At the ML-r2SCAN shifted to the HSE06 gap level, NpBa2K3O6 (space group C2/m) shows a direct absorption edge (α = 1 μm⁻¹) of 3.45 eV. According to ML-r2SCAN, type-I clathrate Ag3Ba4Si20 has a heat of formation with spin-orbit effects included of -0.23 eV atom⁻¹. According to ML-r2SCAN, Gd2CoOs3Ge4 (space group P-4m2) has an absolute spin polarisation at the Fermi level of 1.6 %. According to ML-HSE06, a gold-on-tantalum substitution in Ta2O5 (space group Cm) (remark: further charges may be stable) has a (0/1-) charge transition level below the CBM of 3.28 eV. At the ML-r2SCAN level, AlVSrO6 (space group P-31c) (T/K = 300) shows a frequency below which phonons contribute 90% of κL of 197 cm⁻¹. At the ML-r2SCAN level, Pt4Ru7MoZr12 (space group F-43m) shows an imaginary part of the interband dielectric function at 1 eV of 37.9. At the ML-r2SCAN+rVV10 level, CuZn(110) bonded to AlN(11−20) (remark: this method failed a lab check) shows an equilibrium contact angle of 90 deg. At the ML-r2SCAN level, Ru2Mg3Y4 (space group P2/m) shows a stiffness coefficient c44 of 31.5 GPa.